Surrogate-model predictions for possibly hypothetical materials:

Within ML-r²SCAN, Cs$_4$RbLiGa$_2$F$_{12}$ [R$\bar{3}$m, #166] is found to have a zone-center wavenumber ν$_{LO}$ of the highest longitudinal mode of 563 1/cm.

Within ML-r²SCAN, P$_2$O$_5$ [C2/c, #15] is found to have a zone-center wavenumber ν$_{LO}$ of the highest longitudinal mode of 1351 1/cm.

LuPS$_4$ [I4$_1$/acd, #142] was studied in ML-r²SCAN, where its zone-center wavenumber ν$_{LO}$ of the highest longitudinal mode equals 610 1/cm.

Within ML-r²SCAN, AcBiO$_3$ [R3c, #161] is found to have a zone-center wavenumber ν$_{LO}$ of the highest longitudinal mode of 560 1/cm.

TaOBr2 [C2/m] was studied in ML-r2SCAN+rVV10, where its zone-center wavenumber ν$_{LO}$ of the highest longitudinal mode equals 788 1/cm.

Within ML-r²SCAN, AgScS$_2$ [C2/m, #12] is found to have a zone-center wavenumber ν$_{LO}$ of the highest longitudinal mode of 380 1/cm.

Ca$_4$PbO$_6$ [R$\bar{3}$c, #167] was studied in ML-r²SCAN, where its zone-center wavenumber ν$_{LO}$ of the highest longitudinal mode equals 587 1/cm.

MgZn$_2$Ir$_6$Se$_{12}$ [R$\bar{3}$, #148] was studied in ML-r²SCAN, where its zone-center wavenumber ν$_{LO}$ of the highest longitudinal mode equals 269 1/cm.

potassium manganate(VII) [Pnma, no. 62] was studied in ML-r²SCAN, where its zone-center wavenumber ν$_{LO}$ of the highest longitudinal mode equals 1045 1/cm.

DyNbO$_4$ [P2/c, #13] was studied in ML-r²SCAN, where its zone-center wavenumber ν$_{LO}$ of the highest longitudinal mode equals 842 1/cm.

Within ML-r²SCAN, AgCoPtO$_4$ [Imma, #74] is found to have a zone-center wavenumber ν$_{LO}$ of the highest longitudinal mode of 646 1/cm.

Within ML-r2SCAN+rVV10, K2Rb3CuHg2As6 [P3221] is found to have a zone-center wavenumber ν$_{LO}$ of the highest longitudinal mode of 264 1/cm.